perovskite GaErO3 by ML-r2SCAN (remark: 4f levels left out) => predicted energy gap 4.9 eV
NiZr2Ge2 in C2/m, (31-1)-oriented surface by ML-r2SCAN => WF 4.2 eV
CuYTlI6 in P21 by ML-r2SCAN+U+rVV10 => ΔHf -0.9 eV atom⁻¹
Ta(110)/Ta-terminated ε-TaN-type TaN(0001) by ML-r2SCAN+rVV10 (remark: this method failed a lab check) => work of separation 6.0 J/m^2
Al6Ni2O11 in P-3 by ML-r2SCAN+U => ΔHf -2.9 eV atom⁻¹
Y30.1Nb7.1O62.8 glass by ML-r2SCAN with HSE06's shift (remark: a learned potential made the glass; this method failed a lab check) => predicted Eg (Tauc) 4.6 eV
AgLa3O5 in Pbcm by ML-r2SCANh (remark: without LO-TO splitting) => ω_max(Γ) 589 cm^-1
Ga2GeTe4 in I-43m by ML-r2SCAN+rVV10 => elastic shear modulus 13 GPa